Estimates for ideal, clean interfaces

Q: What does ML-r2SCAN+rVV10 give for Rh (110) covered by β-Co (100)?
A: The work of separation is 4.2 J/m².

Task: estimate the ML-r2SCAN+rVV10 result for P4/mmm FePt(001) on I4/mmm KAgO(110) (remark: this method failed a lab check: work of separation).
Answer: work of separation 1.5 J/m²

Task: estimate the ML-r2SCAN+rVV10 result for BeAl2O4 (100) covered by CoSn2 (110) (remark: this method failed a lab check: work of separation).
Answer: work of separation 1.5 J/m²

Task: estimate the ML-r2SCAN+rVV10 result for Si (100) covered by Tc (10-10) (remark: this method failed a lab check: work of separation).
Answer: work of separation 3.6 J/m²